Estimates, from a fitted model

Columns: ML-estimated volume per atom [Å³/atom]; ML-estimated Young's modulus [GPa]
As1 F6 I3 S1 is 24, 12.7
O7 Sn2 Sr1 Zr1 is 12.8, 223
Pr0.96Lu0.04CoC2 is 13.2, 193
Bi2 Cu3 H4 P4 S18 is 20, 35.5
Rb4 S9 Sm9 is 28, 58
CsSm3S5 is 28, 65
AuH8Li6BrN2 is 11.5, 36.5
N1 O1 V1 is 11.3, 156